{"formula": "ZnO(000-1) contacted by Nb3In", "xc": "ML-r2SCAN with HSE06 band edges", "remark": "this method failed a lab check", "n-type Schottky barrier height [eV]": 0.16}
{"formula": "YSn3 on AlGaN2(000-1)", "xc": "ML-r2SCAN with HSE06 band edges", "remark": "this method failed a lab check", "n-type Schottky barrier height [eV]": 1.65}
{"formula": "Lu5Si3 on Si(001), with segregated Ca", "xc": "ML-r2SCAN with HSE06 band edges", "remark": "this method failed a lab check", "n-type Schottky barrier height [eV]": 0.16}
{"formula": "Ge(001) contacted by Ti2AlN", "xc": "ML-r2SCAN with HSE06 band edges", "remark": "this method failed a lab check", "n-type Schottky barrier height [eV]": 0.47}
{"formula": "ErZn12 on AlGaN2(000-1)", "xc": "ML-r2SCAN with HSE06 band edges", "remark": "this method failed a lab check; 4f levels left out", "n-type Schottky barrier height [eV]": 2.23}
{"formula": "Cd2SeTe(001) contacted by Zr3Au", "xc": "ML-r2SCAN with HSE06 band edges", "remark": "this method failed a lab check", "n-type Schottky barrier height [eV]": -0.10}
{"formula": "PtSn2 on Si(001), with segregated Ba", "xc": "ML-r2SCAN with HSE06 band edges", "remark": "this method failed a lab check", "n-type Schottky barrier height [eV]": 0.49}
{"formula": "BAs(110) contacted by ZrPt3", "xc": "ML-r2SCAN with HSE06 band edges", "remark": "this method failed a lab check", "n-type Schottky barrier height [eV]": 1.43}